Values estimated by a neural network for real and hypothetical materials (not first-principles results).

| formula | space group | method | remark | result |
|---|---|---|---|---|
| amorphous Y56Ta44 oxide | - | ML-DFT-r2SCAN | a learned potential made the glass | static dielectric constant 19.5 |
| indium sesquioxide(110) surface | Pna2$_{1}$ | ML-r2SCAN+rVV10 | - | specific surface energy 1.54 J m-2 |